Estimates, from a fitted model

Table. ML-estimated energy gap [eV].
Y3V2FeSO10 = 1.4
In0.25B0.75P = 1.9
K2TiH6 = 3.7
K6PS5Br = 3.3
Cs0.92Rb0.08Na2As = 0.73
RbAl0.96Au0.04I3 = 3.1
NaSi2P3 = 2.0
CuBiSe0.25S0.75O [P4/nmm] = 1.0
Ba2SnSe2S2 = 2.2
Y(InTe2)3 = 0.9
H4HfC4N4O2 = 4.2
Ga3Ag5GeTe9 = 0.66
CsSc(SO3)2 = 5.5
CeInO3 = 2.7
Ag2SiSe3 = 1.9
Ba1.3Ca0.7C2O6 [R-3m, no. 166] = 6.2
Ag2NiGe3O8 = 2.8
AgSn0.6Sb0.4Se2 = 0.8
Yb1.99Eu0.01O2S = 3.9
Ba8Ga10B12O41 = 4.6
Li0.9AlCu0.1O2 [Pna21, no. 33] = 3.9
Li2BaV4O12 [P4/nbm, no. 125] = 2.7
Se1.96MoS0.04 = 1.5
Ge0.8Si0.2O2 = 5.5
Al0.11Ga0.89N = 3.6
K2Cr0.08W2S1.92O11 = 3.0
Cd1.15In1.598Sn0.15Bi0.102O4 = 3.2
Cs2Zr7Se15 = 1.2
Ce1.92La0.08TeO2 [I4/mmm, no. 139] = 2.1
MnH2AsO4 = 3.8
Si0.9N0.1 [Fd-3m] = 0.77
In0.95Ga0.05Se = 1.3